These calculated values have been blurred a little, so none is exact

1. silicon, N_i interstitial beside Bi in place of one Si atom: approximate HSE06 thermodynamic +2/+1 level above the valence band 0.11 eV
2. 4H-SiC, substitutional Mg on the Si sublattice paired with a F_i interstitial: approximate HSE06 position of the +1/0 level above the VBM -0.23 eV
3. α-Al2O3 (R-3c), C_Al-Ti_Al complex: approximate HSE06 (remark: C_Al–Ti_Al(-1) has rearranged away from the named sites; C_Al–Ti_Al(-3) has rearranged away from the named sites) -1/-3 level below the conduction band minimum 2.19 eV
4. monoclinic ZrO2 (P21/c), Ca on Zr's site next to Mg on Zr's site: approximate HSE06 (remark: the host may rearrange around Ca_Zr–Mg_Zr(0); the host may rearrange around Ca_Zr–Mg_Zr(-1)) E(0/-1) − E_VBM 1.23 eV
5. HfO2 (Pca21), C_O-V_O complex: approximate HSE06 (remark: the host may rearrange around C_O–v_O(+6); C_O–v_O(+6) may not be converged) E(+6/+3) − E_VBM 2.29 eV